Approximate values: calculated results with some random noise added.

The approximate DFT-HSE06 functional places the barrier height for electrons going from GaN to AlN for the interface of AlN on GaN(0001) at about 1.34 eV.
Modelling the interface between In₀.₂₅Ga₀.₇₅As and the GaAs(001) substrate with approximate DFT-HSE06, one finds that the barrier height for electrons going from GaAs to In₀.₂₅Ga₀.₇₅As is -0.2 eV.
For reference, the approximate DFT-HSE06 barrier height for electrons going from GaAs to Al₀.₂₅Ga₀.₇₅As for the interface between Al₀.₂₅Ga₀.₇₅As and the GaAs(001) substrate is about 0.08 eV.
Density functional theory with approximate DFT-HSE06 puts the barrier height for electrons going from Si to Si₀.₅Ge₀.₅ for the heterojunction formed by Si₀.₅Ge₀.₅ on (110)-oriented Si (remark: the alloy is an ordered stand-in) at 0.01 eV.
Turning to the interface between In₀.₅Al₀.₅P and the In₀.₅Ga₀.₅P(001) substrate, the approximate DFT-HSE06 barrier height for electrons going from In₀.₅Ga₀.₅P to In₀.₅Al₀.₅P amounts to 0.2 eV.
Note that the approximate DFT-r2SCAN barrier height for electrons going from Ge to GaAs for the heterojunction formed by GaAs on (001)-oriented Ge is about -0.1 eV.
Approximate DFT-HSE06 predicts the barrier height for electrons going from Si to GaP for the interface of GaP on Si(001) to be 0.4 eV.
Q: What is the approximate DFT-HSE06 barrier height for electrons going from GaN to AlN for the interface between AlN and the GaN(0001) substrate? A: 1.29 eV.
Here the barrier height for electrons going from Si₀.₂₅Ge₀.₇₅ to Ge for the interface of Ge on Si0.25Ge0.75(001) (remark: the alloy is an ordered stand-in) is given by approximate DFT-r2SCAN as about 0.01 eV.
Note that the approximate DFT-r2SCAN barrier height for electrons going from Si to Ge for the Ge/Si(111) heterojunction is 0.3 eV.
